crystal & symmetry & system & theory & remark & result \\
\hline
Mn2Ag2Hg7Ge5S4 & #164 & (0001) face & ML-r²SCAN & - & γ_surf 0.2 J m⁻² \\
RhCo7 intermetallic & #229 & - & ML-r2SCAN, quasi-harmonic to first order & - & average linear CTE at 300 K (r2SCAN) 9 ×10⁻⁶ K⁻¹ \\
aluminum nitride (AlN) & #186 & Mg_Al, growth conditions most conducive to defect formation & ML-r2SCAN with HSE06 band edges & further charges may be stable & ΔHf (EF = E_VBM + Eg/2) 0.5 eV \\
thallium arsenide (TlAs) & #216 & - & ML-HSEsol & without LO-TO splitting & top zone-centre optical mode 171 cm-1 \\